Calculated results with some random noise added

β-Ga2O3, Fe_Ga-S_O complex / approximate HSE06 (remark: Fe_Ga–S_O(+6) may not be converged; Fe_Ga–S_O(+5) may not be converged; the host may rearrange around Fe_Ga–S_O(+5); the host may rearrange around Fe_Ga–S_O(+6)) / transition level above valence band (+6/+5) 0.56 eV
C in Fd-3m, C vacancy / approximate HSE06 / +1/0 level, VBM-referenced 0.89 eV
HfO2 in Pca21, single C atom replacing O as a nearest neighbour of the Mg_Hf substitutional defect / approximate HSE06 / +1/-1 ionization level above the VBM 3.81 eV
α-Al2O3, substitutional La on the Al sublattice paired with an O atom at an interstitial site / approximate HSE06 / thermodynamic charge transition level (+1/0) from the valence band 1.43 eV
hexagonal La2O3, nearest-neighbour configuration of the N_O substitutional defect and one N atom in place of a host O atom / approximate HSE06 (remark: the host may rearrange around N_O–N_O(+8); N_O–N_O(+8) may not be converged; N_O–N_O(+4) may not be converged; a level of N_O–N_O may be missing) / ε(+8/+4) above the valence band maximum 0.41 eV
crystalline InGaZnO4, with Ga and Zn ordered in rows, Li on Zn's site next to a vacancy of In / approximate HSE06 (remark: Li_Zn–v_In(-4) may not be converged; Li_Zn–v_In can rearrange into a lower defect) / transition level above valence band (-3/-4) 2.1 eV
β-Si3N4, nearest-neighbour pair of C on the N sublattice and one B atom in place of a host Si atom / approximate HSE06 / 0/-1 thermodynamic level (from VBM) 2.37 eV
Si2N2O in Cmc21, N vacancy beside F replacing an O atom / approximate HSE06 (remark: F_O–v_N can rearrange into a lower defect; at or just beyond a band edge in HSE06) / position of the -2/-3 level above the VBM 6.62 eV